# Machine-learning estimates for materials that may not exist (not first-principles results)

GePTe in Pnna was studied in ML-DFT-HSE06, where its birefringence equals 0.437.

Ca3Ti2In9CoPd3 in P21/m was studied in ML-DFT-r2SCAN, where its unscreened plasma energy of free electrons equals 2.63 eV.